Crystal	Functional	Remark	Threshold voltage shift ΔV_th [V]
a-SiO2/a-HfO2 interface with Ho–U oxide interlayer (cation ratio 75:25)	ML-r²SCAN	a learned potential made the glass; this method failed a lab check; the HfO2 is largely crystalline	-0.23
a-SiO2/a-HfO2 interface with P–Sc oxide interlayer (cation ratio 50:50)	ML-r²SCAN	a learned potential made the glass; this method failed a lab check; the HfO2 is largely crystalline	-0.28
a-SiO2/a-HfO2 interface with Ga–Nd oxide interlayer (cation ratio 50:50)	ML-r²SCAN	a learned potential made the glass; this method failed a lab check; the HfO2 is largely crystalline	-0.31
a-SiO2/a-HfO2 interface with Sc–Y oxide interlayer (cation ratio 50:50)	ML-r²SCAN	a learned potential made the glass; this method failed a lab check; the HfO2 is largely crystalline	-0.26